In place of calculations or measurements, all entries below give a machine-learned model's estimate of what the named method would yield. Some random noise has been added.

Our ML-predicted r2SCAN+rVV10 estimate of the relaxed work of separation (impurity left on the energetically preferred surface) for VSi2 (11-21) coated with NiAl (110), with 1.1e15 nitrogen atoms per square centimetre at the boundary (remark: this method has passed no lab check, and failed one on pairs that react) is 1.3 J/m².
The short answer is that the ML-predicted r2SCAN meta-GGA best-site segregation energy (interface minus semiconductor interior) for gallium occupying one Si site placed at the Pb-on-SiGe (110) interface (remark: an idealized interface) is -0.8 eV.
Based on ML-predicted HSE06 hybrid DFT, the pair binding energy for neutral defects (energy released on pairing) for the Ru_Si–B_Ge complex in zinc-blende Si0.5Ge0.5 (F-43m, No. 216, long-range-ordered alloy) is estimated at 0.2 eV.
For the vacancy-centred SnC2V cluster in α-germanium (remark: all defects neutral), the ML-predicted HSE06 hybrid DFT overall binding energy is 0.8 eV.
